Estimated by a model fitted to DFT

Compound & Method & Remark & Result \\
\hline
hexagonal Ti2GaN(0001) on hexagonal Lu(10-10) & ML-r²SCAN+rVV10 & - & work of interfacial separation 3.4 J m⁻² \\
cubic Au(100) on cubic Ti3AlC(100) & ML-r²SCAN+rVV10 & - & work of interfacial separation 3.86 J m⁻² \\
cubic ThGe(100) on cubic AlSb(100) & ML-r²SCAN+rVV10 & this method failed a lab check: work of separation & work of interfacial separation 1.46 J m⁻² \\
P63/mcm Zr5Al3C(10-10) on P63/mmc RhTe(10-10) & ML-r²SCAN+rVV10 & - & work of interfacial separation 2.85 J m⁻² \\
orthorhombic YAlO3(001) on orthorhombic Sr2GeSe4(100) & ML-r²SCAN+rVV10 & - & work of interfacial separation 0.74 J m⁻² \\
cubic PdSb2(111) on hexagonal Ta2GaC(0001) & ML-r²SCAN+rVV10 & - & work of interfacial separation 3.23 J m⁻² \\
I-4 Cu2ZnSnSe4(100) on F-43m BeTe(100) & ML-r²SCAN+rVV10 & - & work of interfacial separation 1.32 J m⁻² \\
P213 RhSi(110) on Cmcm Pd3S(110) & ML-r²SCAN+rVV10 & - & work of interfacial separation 3.34 J m⁻² \\
Fm-3m Cu(100) on F-43m GaN(100) & ML-r²SCAN+rVV10 & this method failed a lab check: work of separation & work of interfacial separation 3.42 J m⁻² \\
cubic Li(100) on cubic V3Sb(100) & ML-r²SCAN+rVV10 & - & work of interfacial separation 1.82 J m⁻² \\
orthorhombic Pd2B(101) on tetragonal RbAgO(101) & ML-r²SCAN+rVV10 & this method failed a lab check: work of separation & work of interfacial separation 0.83 J m⁻² \\
cubic HfW2(100) on cubic Si(110) & ML-r²SCAN+rVV10 & this method failed a lab check: work of separation & work of interfacial separation 4.46 J m⁻² \\
cubic Cr(111) on cubic TiRu(111) & ML-r²SCAN+rVV10 & - & work of interfacial separation 5.77 J m⁻² \\
Fm-3m Ir(100) on P63/mmc K3P(0001) & ML-r²SCAN+rVV10 & this method failed a lab check: work of separation & work of interfacial separation 1.01 J m⁻² \\
cubic YZn(100) on cubic Cu15Si4(100) & ML-r²SCAN+rVV10 & - & work of interfacial separation 3.22 J m⁻² \\
orthorhombic ZrSi(111) on tetragonal LaOBr(001) & ML-r²SCAN+rVV10 & this method failed a lab check: work of separation & work of interfacial separation 0.47 J m⁻² \\
Fm-3m Cu(111) on Pm-3m LaSn3(111) & ML-r²SCAN+rVV10 & - & work of interfacial separation 2.23 J m⁻² \\
monoclinic BiVO4(010) on cubic C(110) & ML-r²SCAN+rVV10 & - & work of interfacial separation 2 J m⁻² \\
trigonal PtTe2(0001) on hexagonal ScTe(10-13) & ML-r²SCAN+rVV10 & - & work of interfacial separation 1.42 J m⁻² \\
Mo-terminated MoB2(0001) (rhombohedral MoB2 type) covered by Ce(001) & ML-r²SCAN+rVV10 & this method has passed no lab check, and failed one on pairs that react & work of separation (WoS) 3.22 J m⁻² \\
hexagonal Zr5Si3(10-10) on orthorhombic CoAsS(100) & ML-r²SCAN+rVV10 & this method failed a lab check: work of separation & work of interfacial separation 3 J m⁻² \\
Ru(0001) on VSi-ended V3Si(001) (A15 structure) & ML-r²SCAN+rVV10 & this method has passed no lab check, and failed one on pairs that react & work of separation (WoS) 5.77 J m⁻² \\
rhombohedral Ni3S2(01-12) on cubic MgTe2(110) & ML-r²SCAN+rVV10 & this method failed a lab check: work of separation & work of interfacial separation 1.14 J m⁻² \\
P4132 Nb3Al2C(100) on Fm-3m Tl2PtCl6(100) & ML-r²SCAN+rVV10 & this method failed a lab check: work of separation & work of interfacial separation 1.44 J m⁻² \\